Surrogate-model predictions

ML-HSE06 predicts that a Zn atom occupying a Si site beside substitutional C on the N sublattice in sinoite (Si2N2O) (remark: shallow levels aren't counted) has a transition level above valence band (-1/-2) of 2.8 eV.

ML-predicted HSE06 gives Cr on Ge moving with a neighbouring V_Ge [-1] in germanium a migration enthalpy of 1.01 eV.

ML-estimated HSE06 predicts that Zn on Y's site next to a vacancy of Y in cubic Y2O3 has a binding energy for Zn_Y(-1) + v_Y(-1) → Zn_Y–v_Y(-2) of 0.77 eV.

ML-estimated HSE06 predicts that In on Hf's site next to interstitial O in monoclinic HfO2 (P21/c) has a binding energy, neutral complex from neutral partners of 0.9 eV.

surrogate HSE06 predicts that a Mn atom at an interstitial site beside a Nb atom occupying a Ga site in β-Ga2O3 has a charge-neutral pair binding energy of 0.37 eV.

surrogate HSE06 gives Re on the La sublattice and a single B atom replacing La side by side in hexagonal La2O3 (remark: shallow levels aren't counted) a E(0/-1) − E_VBM of 4.44 eV.

ML-estimated r2SCAN gives mobile interstitial In in charge state +1 in SiC (3C) a migration barrier of 2.2 eV.

ML-estimated HSE06 gives the Ni_i defect in the first coordination shell of an extra C atom between lattice sites in silicon a binding energy for C_i(0) + Ni_i(0) → C_i–Ni_i(0) of 0.88 eV.

ML-estimated HSE06 predicts that substitutional Al on the In site directly beside Ge substituting for In in ZB InP has a binding energy (positive if they attract) (between neutral defects) of -0.06 eV.

surrogate HSE06 predicts that a complex of a C_B substitution and a Hf_B substitution in c-BN (remark: shallow levels aren't counted) has a charge transition level (-1/-2) below the conduction band minimum of 0.42 eV.

ML-estimated HSE06 predicts that a complex of substitutional Y on the Si site and one Al atom in place of a host Si atom at nearest-neighbour separation in β-Si3N4 has a binding energy of the pair in charge state 0 of 0.52 eV.

ML-predicted HSE06 predicts that the Al_Ga-Cr_i pair in zinc-blende GaAs (remark: shallow levels aren't counted) has a ε(+2/+1) − E_V of 0.1 eV.

ML-estimated HSE06 gives Se_O + V_O complex [+2] in tetragonal SrTiO3 a migration enthalpy of 1.14 eV.

estimated HSE06 gives La on the Zn site paired with an Y_Zn substitution in wurtzite ZnO (P63mc) a reaction energy gain for La_Zn(+1) + Y_Zn(+1) → La_Zn–Y_Zn(+2) of -0.39 eV.

ML-estimated HSE06 predicts that one Ge atom in place of a host Ga atom next to the Mo-on-Ga substitution in zinc-blende GaSb has a complex binding energy, Ge_Ga(+1) + Mo_Ga(-1) → Ge_Ga–Mo_Ga(0) of 0.25 eV.

ML-HSE06 predicts that Se in place of one O atom next to Ti replacing a Zr atom in monoclinic ZrO2 (remark: shallow levels aren't counted) has a thermodynamic +2/0 level above the valence band of 1.76 eV.